Ag (space group P63/mmc), dilute Sc solute; ML-r²SCAN; solution energy E_sol (elemental solute reference): -0.4 eV
Zr (space group P6_3/mmc), dilute Mn solute; ML-r²SCAN; solution energy E_sol (elemental solute reference): 0.4 eV
Ir (space group P6_3/mmc), dilute Ba solute; ML-r²SCAN+rVV10; solution energy E_sol (elemental solute reference): 5.4 eV
Sn (space group Fd-3m), dilute Cu solute; ML-r²SCAN; solution energy E_sol (elemental solute reference): 1.3 eV